Surrogate-model predictions

## hafnium dioxide (space group Pca2_1), Mo–Fe defect pair (Mo(Hf)–Fe(i))
surrogate hybrid DFT (HSE06) results
binding energy E_b for Mo(Hf)⁻³ + Fe(i)⁻¹ → (Mo(Hf)–Fe(i))⁻⁴ (positive means attraction): 0.96 eV

## m-zirconium oxide, Ca–Mg defect pair (Ca(Zr)–Mg(Zr))
surrogate hybrid DFT (HSE06) results
binding energy E_b for Ca(Zr)⁻² + Mg(Zr)⁻² → (Ca(Zr)–Mg(Zr))⁻⁴ (positive means attraction): -0.58 eV

## 4H-SiC (space group P63mc), Cl on C's site next to Lu on C's site
ML-estimated hybrid DFT (HSE06) results
binding energy E_b for Cl(C)⁰ + Lu(C)⁻¹ → (Cl(C)–Lu(C))⁻¹ (positive means attraction): 0.75 eV

## aluminium nitride, As–Si defect pair (As(N)–Si(Al))
estimated hybrid DFT (HSE06) results
binding energy E_b for As(N)⁰ + Si(Al)⁺¹ → (As(N)–Si(Al))⁺¹ (positive means attraction): 0.35 eV

## wurtzite GaN (space group P63mc), P on N's site next to Ta on Ga's site
ML-estimated hybrid DFT (HSE06) results
binding energy E_b for neutral pair from neutral constituents (positive means attraction): 0.33 eV

## indium monophosphide, Cd–Cu defect pair (Cd(In)–Cu(i))
estimated hybrid DFT (HSE06) results
binding energy E_b for Cd(In)⁻¹ + Cu(i)⁺¹ → (Cd(In)–Cu(i))⁰ (positive means attraction): 0.48 eV

## beta-Ga2O3 (space group C2/m), vacancy of O next to interstitial Ni
ML-estimated hybrid DFT (HSE06) results
binding energy E_b for v(O)⁰ + Ni(i)⁺² → (v(O)–Ni(i))⁺² (positive means attraction): 0.77 eV

## 2H-MoS2 (space group P63/mmc), F on S's site next to Mg on Mo's site
surrogate hybrid DFT (HSE06) results
binding energy E_b for F(S)⁺¹ + Mg(Mo)⁻² → (F(S)–Mg(Mo))⁻¹ (positive means attraction): 2.14 eV